Rough figures, taken from calculations and perturbed at random.

With approximate DFT-r2SCAN, the upper limit of the migration energy for three-dimensional diffusion for Vac_O-mediated N_O diffusion in zinc oxide (+1 charge state) is about 0.94 eV.
Using approximate DFT-r2SCAN, we find that the upper limit of the migration energy for three-dimensional diffusion for In migration by the interstitial mechanism in GaN (P63mc, wurtzite, charge +3) (remark: In r2SCAN a form with the displaced host atom further from the guest, or the host further rearranged, lies up to 0.3 eV below the lowest compact form) is about 1.17 eV.
In the approximate DFT-r2SCAN description of W hopping between interstitial positions in ordered ferroelectric HZO (+2 charge state), the upper limit of the migration energy for three-dimensional diffusion is 3.4 eV.
Turning to Hf hopping between interstitial positions in hexagonal lanthanum oxide (+4 charge state), the approximate DFT-r2SCAN upper limit of the migration energy for three-dimensional diffusion amounts to about 2.76 eV.
Based on approximate DFT-r2SCAN, the upper limit of the migration energy for three-dimensional diffusion for Ag hopping between interstitial positions in aluminum nitride (+1 charge state) is estimated at about 2.02 eV.
When F hopping between interstitial positions in α-quartz silica (-1 charge state) is treated with approximate DFT-r2SCAN, the upper limit of the migration energy for three-dimensional diffusion is 0.0 eV.
Entry for Zn migration by the vacancy mechanism in AlN (P63mc, wurtzite, on Al's site, paired with a vacancy of Al, charge -4) (remark: The guest and the vacancy have formal charges of one sign, so they may repel, and be kept together only by the definition): approximate DFT-r2SCAN upper limit of the migration energy for three-dimensional diffusion = about 2.60 eV.
Approximate DFT-r2SCAN | Vac_Ge-mediated Al_Ge diffusion in rutile germanium dioxide (-5 charge state) (remark: The guest and the vacancy have formal charges of one sign, so they may repel, and be kept together only by the definition) | upper limit of the migration energy for three-dimensional diffusion | 3.23 eV
The table lists the approximate DFT-r2SCAN upper limit of the migration energy for three-dimensional diffusion for In migration by the interstitial mechanism in YOF (R-3m, rhombohedral, charge +3) (remark: r2SCAN's barrier changed by +0.36 eV from the smaller supercell to the larger, so it may not be converged in the cell's size; In r2SCAN the search met a form with two or more host atoms on other elements' sites, 3.2 eV under the path's top; The lowest form's or the saddle's largest moves, in the smaller cell and then in HSE06, add up to over 0.8 Å, so HSE06's value is less sure) as 3.73 eV.
In the approximate DFT-r2SCAN description of Ga migration by the interstitial mechanism in La2O3 (P-3m1, hexagonal, charge +1), the upper limit of the migration energy for three-dimensional diffusion is 1.55 eV.
Checked the approximate DFT-r2SCAN upper limit of the migration energy for three-dimensional diffusion for Fe migration by the interstitial mechanism in Al2O3 (C2/m, θ-phase, charge +1, unpaired electrons: 3) and got 2.9 eV.
If approximate DFT-r2SCAN is used for Co hopping between interstitial positions in rhombohedral lithium tantalate (+1 charge state, unpaired electrons: 2), the resulting upper limit of the migration energy for three-dimensional diffusion is 1.3 eV.
Q: What is the approximate DFT-r2SCAN (0 1 0) in-plane migration barrier (upper bound) for In migration by the interstitial mechanism in HfZrO4 (Pc, ordered ferroelectric, charge +3) (remark: r2SCAN's barrier changed by +0.40 eV from the smaller supercell to the larger, so it may not be converged in the cell's size)? A: 2.43 eV.
For a system consisting of Cr hopping between interstitial positions in aluminum nitride (neutral) (remark: At the highest saddle the closed shell isn't the lowest electronic state; If the spin changes on the way, to 4 unpaired electrons, the barrier in r2SCAN could be as low as 1.31 eV; If the spin changes on the way, to 4 unpaired electrons, the barrier in HSE06 could be as low as 1.23 eV; If the spin changes on the way, to 2 unpaired electrons, the barrier in r2SCAN in the smaller cell could be as low as 1.58 eV), the approximate DFT-r2SCAN upper limit of the migration energy for three-dimensional diffusion is 3.45 eV.
With approximate DFT-r2SCAN, the upper limit of the migration energy for three-dimensional diffusion for Si hopping between interstitial positions in rutile germanium dioxide (+2 charge state) (remark: At the lowest form or the saddle a carrier is only weakly bound, and spreads over much of the supercell) is about 1.9 eV.
The value we adopt for the approximate DFT-r2SCAN upper limit of the migration energy for three-dimensional diffusion of C hopping between interstitial positions in hcp titanium is about 2.3 eV.
With the approximate DFT-r2SCAN functional, the upper limit of the migration energy for three-dimensional diffusion for Na hopping between interstitial positions in tetragonal tin monoxide (+1 charge state) works out to about 1.19 eV.
The approximate DFT-r2SCAN (1 0 0) in-plane migration barrier (upper bound) for Sb migration by the interstitial mechanism in Al2O3 (C2/m, θ-phase, charge +5) is about 3.63 eV.
